| Formula | Theory | Remark | Metal gate effective work function [eV] |
|---|---|---|---|
| crystalline Nb3Ta/a-HfSiO4 | ML-r2SCAN | a learned potential made the glass; this method failed a lab check | 4.08 |
| crystalline TlPt on amorphous HfO2 | ML-r2SCAN | a learned potential made the glass; this method failed a lab check | 4.52 |
| crystalline TaWC2 on amorphous ZrO2 with 7 O/nm² between them | ML-r2SCAN | a learned potential made the glass; this method failed a lab check | 4.15 |
| crystalline MoTc on amorphous HfO2 with 4.5 O/nm² between them | ML-r2SCAN | a learned potential made the glass; this method failed a lab check | 4.53 |
| CaSb on amorphous HfSiO4 | ML-r2SCAN | a learned potential made the glass; this method failed a lab check | 3.75 |
| Tl on amorphous Al2O3 | ML-r2SCAN | a learned potential made the glass; this method failed a lab check | 3.74 |
| SrSc/a-ZrO2 | ML-r2SCAN | a learned potential made the glass; this method failed a lab check | 3.53 |
| crystalline Pd on amorphous HfO2 | ML-r2SCAN | a learned potential made the glass; this method failed a lab check | 5.17 |
| Be3W/a-HfSiO4 | ML-r2SCAN | a learned potential made the glass; this method failed a lab check | 4.01 |
| NiW/a-HfO2 | ML-r2SCAN | a learned potential made the glass; this method failed a lab check | 4.11 |
| crystalline VWC2/a-HfSiO4, with 7 O/nm² at the interface | ML-r2SCAN | a learned potential made the glass; this method failed a lab check | 4.83 |
| crystalline Zr3Tl/a-ZrO2, with 7 O/nm² at the interface | ML-r2SCAN | a learned potential made the glass; this method failed a lab check | 3.56 |